Estimates, from a fitted model

Columns: ML-estimated c lattice parameter [Angstrom]; ML-estimated thermal conductivity [W/(cm K)]; ML-estimated temperature of fusion [kelvins]; ML-estimated atomic volume Ω [Å³]; ML-estimated formation enthalpy [eV/atom]
B0.97Bi0.03PPbO5 (P3121) is 6.64 0.0225 1269 11.8 -2.3
neodymium bismuth tungsten oxide (Nd$_3$BiWO$_9$) (P6$_3$) is 8.68 0.0116 1855 14.1 -2.9
CeSi$_3$Ni (I4mm) is 10.48 0.137 1622 16.9 -0.71
calcium vanadium copper oxide (CaV$_2$Cu$_2$O$_8$) (I$\bar{4}$2d) is 8.10 0.0219 1405 12.5 -2.1
Pb-Rh compound Pb$_3$Rh$_2$ (R$\bar{3}$m) is 10.97 0.126 1011 21 -0.18
VSiOs (P$\bar{6}$2m) is 4.105 0.062 2003 13.4 -0.50
GaClO (R$\bar{3}$) is 12.81 0.065 1004 18.4 -1.9
DyCu3.41Ga8.59 (I4/mmm, tetragonal) is 9.10 0.325 981 15.9 -0.26
Sr2Cu2Mg(SO)2 (I4/mmm) is 16.75 0.0212 1619 15.9 -2.0
Zr$_2$Lu$_2$Sb$_2$O$_3$ (I4/mmm) is 15.56 0.073 2067 18.0 -2.5
copper lithium selenide (Cu$_{0.98}$Li$_{0.02}$Se) (R3m) is 20.36 0.107 987 19.6 -0.21
LuOs4P2 (P42/mnm) is 4.523 0.091 2225 14.8 -0.48
Au0.18Pd0.82Te2 (P-3m1) is 6.99 0.146 989 24 -0.27
Pt-Pd-Sn compound Pt$_2$Pd$_{12}$Sn$_7$ (P$\bar{6}$) is 4.820 0.190 1386 16.6 -0.60
K2HgF4 (I4/mmm) is 13.92 0.0147 872 18.4 -2.4
Tb8H15C3ClO25 (P63) is 4.666 0.0141 1157 10.7 -2.3
Ba$_{0.35}$Bi$_{0.5}$Ti$_{0.5}$Co$_{0.65}$O$_3$ (P4mm) is 7.83 0.0179 1486 12.6 -2.2
Co2ScSbO6 (R3) is 14.35 0.055 1988 11.0 -2.1
calcium cobalt nitride (CaCo$_2$N$_9$) (P6/mmm) is 6.91 0.0424 809 14.4 0.25
La-Co-Al compound LaCo$_9$Al$_4$ (I4/mcm) is 9.38 0.122 1584 13.4 -0.32
Y0.02Pr1.98Mn17C1.77 (R-3m) is 8.28 0.0324 1467 13.7 -0.13
zinc manganese gallium selenide (Zn$_{0.37}$Mn$_{0.63}$Ga$_2$Se$_4$) (I$\bar{4}$2m) is 12.89 0.0210 1274 24 -0.79
lithium calcium zirconium nitride (Li$_3$CaZrN$_3$) (R$\bar{3}$) is 9.19 0.055 1568 11.6 -1.1
Pb$_{0.4}$Ca$_{0.225}$Ge$_{0.075}$Sr$_{0.3}$MoO$_4$ (I4$_1$/a) is 13.59 0.0185 1435 14.1 -2.2
palladium cobalt phosphide (Pd$_5$Co$_{19}$P$_{12}$) (P$\bar{6}$2m) is 3.561 0.0495 1413 11.7 -0.54
MgAl2 (P63/mmc) is 5.08 1.42 975 18.6 -0.04
RbCaCuSe2 (I4/mmm, tetragonal) is 14.75 0.0094 1276 27 -1.4
CuFe0.9Mn0.1O2 (R-3m) is 18.90 0.055 1528 11.3 -1.4
SmMn4Al8 (I4/mmm) is 5.44 0.122 1531 15.5 -0.33